Q: What does ML-r²SCAN give for Cu4Sn [P4/m]?
A: The bulk modulus is 132 GPa.

Q: What does ML-r²SCAN+rVV10 give for TeMo2SeSO [P3m1]?
A: The bulk modulus is 58 GPa.